Estimates for ideal, clean interfaces

Compound	Method	Remark	W_sep [J/m²]
face-centered cubic platinum(110) on top of CaCu5-type YCo5(10-10)	surrogate r2SCAN+rVV10	-	4.53
mullite-type Bi2Al4O9(100) on top of tetragonal BST50(100) [perovskite (110)]	surrogate r2SCAN+rVV10	-	0.96
monoclinic Ni3Sn4(100) on top of fcc copper(111)	surrogate r2SCAN+rVV10	-	2.59
monoclinic SrBi2O4(100) on top of hexagonal molybdenum diselenide (0001)	surrogate r2SCAN+rVV10	-	0.27
α-Ti3SiC2(0001) on top of orthorhombic zinc germanium nitride (100)	surrogate r2SCAN+rVV10	this method failed a lab check: work of separation	4.21
orthorhombic gadolinium scandate (001) on top of cubic germanium(100)	surrogate r2SCAN+rVV10	-	1.22
P42/mnm RuO2(110) on Fm-3m PbS(110)	surrogate r2SCAN+rVV10	this method failed a lab check: work of separation	0.87
Pb(001) on Ni2B(101) (CuAl2 structure)	surrogate r2SCAN+rVV10	this method has passed no lab check, and failed one on pairs that react	2.23
cubic TiRu(110) on top of rhombohedral NaScO2(10-14)	surrogate r2SCAN+rVV10	this method failed a lab check: work of separation	1.41
rutile-type iridium oxide (101) on top of tetragonal Zr2Ni(110)	surrogate r2SCAN+rVV10	-	6.38
orthorhombic IrGe(011) on top of cubic scandium monoselenide (100)	surrogate r2SCAN+rVV10	-	1.99
monoclinic AlGa3N4(010) [wurtzite (11-20)] on top of M-NdNbO4(010)	surrogate r2SCAN+rVV10	-	2.01
C49 zirconium disilicide (010) on top of hexagonal nickel arsenide (10-10)	surrogate r2SCAN+rVV10	-	2.76
cubic scandium trialuminide (100) on top of orthorhombic calcium stannate (010)	surrogate r2SCAN+rVV10	this method failed a lab check: work of separation	2.79
hexagonal magnesium(10-11) on top of orthorhombic calcium orthostannate (010)	surrogate r2SCAN+rVV10	this method failed a lab check: work of separation	3.07
Pu2C3-type yttrium sesquicarbide (100) on top of orthorhombic LaAsTe(001)	surrogate r2SCAN+rVV10	this method failed a lab check: work of separation	1.74
tetragonal niobium tetratelluride (110) on top of orthorhombic Ta5B6(010)	surrogate r2SCAN+rVV10	-	1.77
tetragonal zirconium dihydride (101) on top of columbite-type calcium metaniobate (100)	surrogate r2SCAN+rVV10	this method failed a lab check: work of separation	0.36
I4/mmm Dy2O2Te(103) on R-3m KYS2(10-14)	surrogate r2SCAN+rVV10	-	1.04
P43212 Y2Ge2O7(001) on F-43m CdTe(110)	surrogate r2SCAN+rVV10	-	0.67
P3121 BaZnO2(10-12) on Fm-3m PbS(100)	surrogate r2SCAN+rVV10	-	1.1
Fm-3m SrO(100) on Pmc21 AlInN2(010) [wurtzite (10-10)]	surrogate r2SCAN+rVV10	-	1.05
rhombohedral nickel carbide (11-23) on top of hexagonal aluminum nitride (10-10)	surrogate r2SCAN+rVV10	this method failed a lab check: work of separation	2.63
cerium(001)/aluminum fluoride (01−12)	surrogate r2SCAN+rVV10	this method failed a lab check: a work of adhesion's change between two substrates	1